Estimated by a model fitted to DFT

3C-SiC (F-43m), Ba on C's site next to S on C's site by ML-estimated HSE06 (remark: shallow levels aren't counted) => location of ε(+4/+3) above the valence band edge 0.12 eV
α-Al2O3, Ca_Al substitution next to Li substituting for Al by surrogate HSE06 => binding energy (attraction positive) for Ca_Al(-1) + Li_Al(-2) → Ca_Al–Li_Al(-3) -0.82 eV